Predictions of a model fitted to DFT for known or invented materials.

At the ML-HSE06 + spin-orbit coupling level, the junction between In0.1875Al0.5625Ga0.25P and In0.625Al0.3125Ga0.0625As on AlAs0.5P0.5(001) (remark: this method failed a lab check) shows a hole barrier from In0.1875Al0.5625Ga0.25P into In0.625Al0.3125Ga0.0625As of -0.90 eV.

At the ML-HSE06 + spin-orbit coupling level, In0.3125Ga0.6875Sb/In0.625Al0.375As0.875Sb0.125 on InP(001) (remark: this method failed a lab check) shows a hole barrier from In0.3125Ga0.6875Sb into In0.625Al0.375As0.875Sb0.125 of 0.95 eV.

At the ML-HSE06 + spin-orbit coupling level, the junction between Ge and Ga0.0625Al0.9375As on GaAs(001) (remark: this method failed a lab check) shows a hole barrier from Ge into Al0.9375Ga0.0625As of 1.19 eV.

At the ML-HSE06 + spin-orbit coupling level, MgSe/MgS0.625Se0.1875Te0.1875 on In0.8125Al0.1875As(001) (remark: this method failed a lab check) shows a hole barrier from MgSe into MgS0.625Se0.1875Te0.1875 of -0.49 eV.

At the ML-HSE06 + spin-orbit coupling level, the junction between GaSb0.5As0.5 and GaSb0.6875As0.3125 on In0.625Al0.375As(001) (remark: this method failed a lab check) shows a hole barrier from GaAs0.5Sb0.5 into GaAs0.3125Sb0.6875 of -0.13 eV.

According to ML-HSE06 + spin-orbit coupling, the junction between Ga0.8125Al0.1875As and In0.25Ga0.75As0.125P0.875 on InSb(001) (remark: this method failed a lab check) has a hole barrier from Al0.1875Ga0.8125As into In0.25Ga0.75As0.125P0.875 of 0.12 eV.

According to ML-HSE06 + spin-orbit coupling, the junction between Ge and AlP0.25As0.75 on Al0.125Ga0.875P(001) (remark: this method failed a lab check) has a hole barrier from Ge into AlAs0.75P0.25 of 1.42 eV.

According to ML-HSE06 + spin-orbit coupling, the junction between In0.125Al0.375Ga0.5As and Al0.625Ga0.375As0.6875Sb0.3125 on In0.5Ga0.5As(001) (remark: this method failed a lab check) has a hole barrier from In0.125Al0.375Ga0.5As into Al0.625Ga0.375As0.6875Sb0.3125 of -0.12 eV.

At the ML-HSE06 + spin-orbit coupling level, the junction between GaP0.5625As0.4375 and GaAs on Al0.5625Ga0.4375As(001) (remark: this method failed a lab check) shows a hole barrier from GaAs0.4375P0.5625 into GaAs of -0.15 eV.

According to ML-HSE06 + spin-orbit coupling, the junction between GaAs and Al0.9375In0.0625As on InP(110) (remark: this method failed a lab check) has a hole barrier from GaAs into In0.0625Al0.9375As of 0.52 eV.

According to ML-HSE06 + spin-orbit coupling, the junction between In0.3125Ga0.6875As0.75Sb0.25 and Al0.625Ga0.375As0.4375Sb0.5625 on In0.25Al0.75As0.75Sb0.25(001) (remark: this method failed a lab check) has a hole barrier from In0.3125Ga0.6875As0.75Sb0.25 into Al0.625Ga0.375As0.4375Sb0.5625 of 0.10 eV.

At the ML-HSE06 + spin-orbit coupling level, the junction between Al0.6875In0.3125As and In0.125Ga0.875As0.6875Sb0.3125 on Ge(110) (remark: this method failed a lab check) shows a hole barrier from In0.3125Al0.6875As into In0.125Ga0.875As0.6875Sb0.3125 of -0.77 eV.

At the ML-HSE06 + spin-orbit coupling level, CdS0.0625Se0.9375/Al0.6875Ga0.3125As0.875P0.125 on Ge(110) (remark: this method failed a lab check) shows a hole barrier from CdS0.0625Se0.9375 into Al0.6875Ga0.3125As0.875P0.125 of -0.26 eV.

At the ML-HSE06 + spin-orbit coupling level, the junction between InP and Ga0.75In0.25Sb on GaSb(001) (remark: this method failed a lab check) shows a hole barrier from InP into In0.25Ga0.75Sb of -0.91 eV.

According to ML-HSE06 + spin-orbit coupling, the junction between InAs and In0.8125Al0.1875As0.3125P0.6875 on In0.4375Ga0.5625As(110) (remark: this method failed a lab check) has a hole barrier from InAs into In0.8125Al0.1875As0.3125P0.6875 of 0.59 eV.

At the ML-HSE06 + spin-orbit coupling level, the junction between Al0.25In0.75As and AlAs on In0.1875Al0.8125As(001) (remark: this method failed a lab check) shows a hole barrier from In0.75Al0.25As into AlAs of 0.55 eV.

According to ML-HSE06 + spin-orbit coupling, the junction between ZnTe0.3125S0.6875 and In0.375Ga0.625P0.9375Sb0.0625 on InP(001) (remark: this method failed a lab check) has a hole barrier from ZnS0.6875Te0.3125 into In0.375Ga0.625P0.9375Sb0.0625 of -0.27 eV.

At the ML-HSE06 + spin-orbit coupling level, the junction between InP and Ga0.5Al0.5As on AlAs(001) (remark: this method failed a lab check) shows a hole barrier from InP into Al0.5Ga0.5As of -0.02 eV.

At the ML-HSE06 + spin-orbit coupling level, the junction between GaP0.375As0.625 and Ge on GaAs(001) (remark: this method failed a lab check) shows a hole barrier from GaAs0.625P0.375 into Ge of -0.67 eV.

At the ML-HSE06 + spin-orbit coupling level, In0.1875Al0.5625Ga0.25Sb/Al0.875Ga0.125As0.0625Sb0.9375 on GaAs0.0625Sb0.9375(001) (remark: this method failed a lab check) shows a hole barrier from In0.1875Al0.5625Ga0.25Sb into Al0.875Ga0.125As0.0625Sb0.9375 of 0.25 eV.

According to ML-HSE06 + spin-orbit coupling, the junction between GaSb and Al0.8125In0.1875As on InAs(001) (remark: this method failed a lab check) has a hole barrier from GaSb into In0.1875Al0.8125As of 0.81 eV.

According to ML-HSE06 + spin-orbit coupling, the junction between Ge and Ga0.6875Al0.3125As on Ge(001) (remark: this method failed a lab check) has a hole barrier from Ge into Al0.3125Ga0.6875As of 0.74 eV.

At the ML-HSE06 + spin-orbit coupling level, the junction between AlP0.375As0.625 and Ga0.625Al0.375As on Al0.8125Ga0.1875P(110) (remark: this method failed a lab check) shows a hole barrier from AlAs0.625P0.375 into Al0.375Ga0.625As of -0.64 eV.

At the ML-HSE06 + spin-orbit coupling level, the junction between ZnTe0.1875Se0.8125 and InP0.9375As0.0625 on Si0.75Ge0.25(001) (remark: this method failed a lab check) shows a hole barrier from ZnSe0.8125Te0.1875 into InAs0.0625P0.9375 of -0.26 eV.